These calculated values have been blurred a little, so none is exact

Task: estimate the approximate HSE06 result for a complex of Si on the Al site and a H atom at an interstitial site in α-Al2O3 [R-3c].
Answer: stabilization energy of the pair in Si_Al(+1) + H_i(+1) → Si_Al–H_i(+2) -0.49 eV

Task: estimate the approximate HSE06 result for one P atom in place of a host Si atom in the first coordination shell of one Ga atom in place of a host Si atom in 4H-SiC.
Answer: charge-neutral pair binding energy 3.48 eV